Surrogate-model predictions

ML-predicted HSE06 run on HfO2 (space group Pca21, orthorhombic), (Sr_Hf + As_Hf) complex finished: binding energy (positive if they attract) (As_Hf(-3) + Sr_Hf(-2) → As_Hf–Sr_Hf(-5)) = -0.47 eV
ML-predicted r2SCAN run on AlN (space group P63mc, hexagonal), interstitial silicon diffusion, wurtzite, q=+2 finished: migration barrier = 1.27 eV
ML-estimated HSE06 run on quartz (O2Si) (space group P3221, trigonal), (C_O + Ba_Si) complex finished: binding energy (positive if they attract) (Ba_Si(0) + C_O(+1) → Ba_Si–C_O(+1)) = 7.17 eV
surrogate HSE06 run on α-Al2O3 (space group R-3c, rhombohedral), (Si_Al + Ba_Al) complex finished: binding energy (positive if they attract) (Ba_Al(+1) + Si_Al(+1) → Ba_Al–Si_Al(+2)) = 0.21 eV